Neural-network predictions for possibly hypothetical materials.

With ML-r2SCAN meta-GGA, we obtain for monoclinic Rb₂U₂O₇ (space group P2₁/c) (at 300 K) a median phonon mean free path for heat conduction of 4.0 nm.